# Properties predicted by machine learning for possibly hypothetical materials

At the ML-DFT-r2SCAN level, a-SiO₂/a-HfO₂ (oxide layer: 75% Ta + 25% Tl) (remark: a learned potential made the glass; this method failed a lab check; the HfO2 is largely crystalline) shows a threshold voltage shift of -0.452 V. According to ML-DFT-r2SCAN, amorphous SiO2/HfO2 with an oxide layer of 50% Gd and 50% Y (remark: a learned potential made the glass; this method failed a lab check; the HfO2 is largely crystalline) has a threshold voltage shift of -0.425 V. At the ML-DFT-r2SCAN level, a-SiO₂/a-HfO₂ (oxide layer: 75% Nd + 25% Ba) (remark: a learned potential made the glass; this method failed a lab check; the HfO2 is largely crystalline) shows a threshold voltage shift of -0.848 V. At the ML-DFT-r2SCAN level, a-SiO₂/a-HfO₂ (oxide layer: 50% Ge + 50% Ga) (remark: a learned potential made the glass; this method failed a lab check; the HfO2 is largely crystalline) shows a threshold voltage shift of 0.061 V. According to ML-DFT-r2SCAN, a-SiO₂/a-HfO₂ (oxide layer: 75% Mo + 25% Pr) (remark: a learned potential made the glass; this method failed a lab check; the HfO2 is largely crystalline) has a threshold voltage shift of -0.357 V. According to ML-DFT-r2SCAN, a-SiO₂/a-HfO₂ (oxide layer: 75% V + 25% Sc) (remark: a learned potential made the glass; this method failed a lab check; the HfO2 is largely crystalline) has a threshold voltage shift of -0.181 V. According to ML-DFT-r2SCAN, a-SiO₂/a-HfO₂ (oxide layer: 75% Ge + 25% Eu) (remark: a learned potential made the glass; this method failed a lab check; the HfO2 is largely crystalline) has a threshold voltage shift of -0.176 V. At the ML-DFT-r2SCAN level, amorphous SiO2/HfO2 with an oxide layer of 75% Ra and 25% Ce (remark: a learned potential made the glass; this method failed a lab check; the HfO2 is largely crystalline) shows a threshold voltage shift of -0.909 V.